Surrogate-model predictions

Crystal & Space group & Case & Functional & Migration barrier [eV] \\
\hline
fluorite-type CoSi2 & - & platinum–vacancy pair moving on the silicon sublattice & estimated r2SCAN & 1.88 \\
GaN & P63mc & Fe migration by the interstitial mechanism, wurtzite, charge +3 & estimated HSE06 & 1.59 \\
SiC & F-43m & Nb migration by the vacancy mechanism, 3C, on Si's site, paired with a vacancy of Si, charge 0 & ML-estimated r2SCAN & 5 \\
HfO2 & P21/c & N migration by the vacancy mechanism, monoclinic, on O's site, paired with a vacancy of O, charge +1 & surrogate r2SCAN & 2.31 \\